formula  space group  functional  nc(589 nm)
LiAcTe2  R-3m  ML-r2SCAN+rVV10 shifted to the HSE06 gap  2.9
Fr3USi2Se6  Cmmm  ML-r2SCAN+rVV10 shifted to the HSE06 gap  2.4
SmY6RhS12  P212121  ML-r2SCAN shifted to the HSE06 gap  2.9
ClFr8Ga11  R-3c, #167  ML-r2SCAN shifted to the HSE06 gap  4.3
ordered Cs1.5Rb3.5CuAsP  Pmma, #51  ML-r2SCAN+rVV10 shifted to the HSE06 gap  3.2
IScTe  Pmmn, #59  ML-r2SCAN shifted to the HSE06 gap + SOC  2.9
Sr3CaBr8  C222  ML-r2SCAN+rVV10 shifted to the HSE06 gap  1.7
BrCs2F5Re  I4mm, #107  ML-r2SCAN+rVV10 shifted to the HSE06 gap  1.6
AsCu2PSe4  P21/m, #11  ML-r2SCAN+rVV10 shifted to the HSE06 gap  3.8
Cs3Hg2Cl2F5  I4/mmm  ML-r2SCAN+rVV10 shifted to the HSE06 gap  1.8
BeBr6Cs3NZr  P41, #76  ML-r2SCAN+rVV10 shifted to the HSE06 gap  1.9
ordered RbSr0.5Ca0.5As  P-4m2, #115  ML-r2SCAN+rVV10 shifted to the HSE06 gap  2.8